Task: estimate the ML-r²SCAN result for In3Mn/a-SiO2 (remark: a learned potential made the glass; this method failed a lab check).
Answer: eWF 4.1 eV

Q: What does ML-r²SCAN give for amorphous silicon lanthanum zirconium yttrium oxide (Si0.63La0.19Zr0.16Y0.02O1.895) (remark: a learned potential made the glass)?
A: The static dielectric constant is 10.

Q: What does an ML model of the study of adsorption in HSE06 (starting from r2SCAN's structures) give for a (2 1 0)-oriented Ga1 Hf1 Ni1 surface (Pnma)?
A: The E_ads(H) from HSE06 is -0.9 eV.

Q: What does ML-r²SCAN give for a (1 0 3)-oriented Ca1 N4 Sc1 Zr2 surface (Imma)?
A: The E_surf is 1.3 J m⁻².